## Y6Zn6Ga9Ag2As3Ir12 (P-3m1)
ML-DFT (r2SCAN) results
real dielectric function ε_1(633 nm): 0.4

## La2Bi3GaAl4 (P-4m2)
ML-DFT (r2SCAN) results
real dielectric function ε_1(633 nm): -2.3